{"formula": "La2MnCrO6", "sg": "P-1, no. 2", "xc": "ML-r2SCAN+U", "effective mass of holes [m_0]": 2.2}
{"formula": "amorphous Si44Co41N15 (2.836 g/cm3)", "xc": "ML-r2SCAN+rVV10", "remark": "a learned potential made the glass", "modulus of elasticity [GPa]": 232}
{"formula": "Pt3Sn(111) on BaWO4(101) (scheelite structure)", "xc": "ML-r2SCAN+rVV10 with HSE06 band edges", "Schottky barrier height for electrons [eV]": 3.1}
{"formula": "ML α-In2Se3 (octahedral In down)/Pb(111)", "xc": "ML-r2SCAN+rVV10 with HSE06 band edges", "remark": "this method failed a lab check", "Schottky barrier height for electrons [eV]": -0.5}
{"formula": "GaSb(110)–ErBi interface", "xc": "ML-r²SCAN", "specific interfacial energy [J m⁻²]": 0.2}
{"formula": "Ba2In2O5", "sg": "Ima2", "case": "interstitial O, in the growth that favours it most", "xc": "ML-r2SCAN with HSE06 band edges", "remark": "further charges may be stable", "formation energy (EF = Eg/2) [eV]": 0.8}
{"formula": "amorphous Ni73Al21Sc6", "xc": "ML-r²SCAN", "remark": "a learned potential made the glass", "energy of formation from the elements [eV/atom]": -0.3}
{"formula": "film of fcc Cu(100) on cubic PbS(100)", "xc": "ML-r2SCAN+rVV10 with HSE06 band edges", "remark": "this method failed a lab check", "Schottky barrier height for electrons [eV]": -0.2}
{"formula": "Sr4V2TeO12", "sg": "R3m, no. 160", "case": "F on the O site, at the chemical potential limit most favorable to the defect", "xc": "ML-r2SCAN with HSE06 band edges", "remark": "further charges may be stable", "formation energy (EF = Eg/2) [eV]": 0.5}
{"formula": "IrPS", "sg": "Pca21, no. 29", "case": "(010)-oriented surface", "xc": "ML-r²SCAN", "surface formation energy [J m⁻²]": 1.3}
{"formula": "Ga0.6875In0.3125Sb–In0.1875Al0.8125As0.1875Sb0.8125 heterointerface (substrate: InSb(110))", "xc": "ML-HSE06 + spin-orbit coupling", "remark": "this method failed a lab check", "ΔEv (In0.3125Ga0.6875Sb relative to In0.1875Al0.8125As0.1875Sb0.8125) [eV]": 0.3}
{"formula": "W", "sg": "Im-3m", "case": "dilute Pt solute", "xc": "ML-r²SCAN", "solution energy relative to the elemental solute [eV]": 0.9}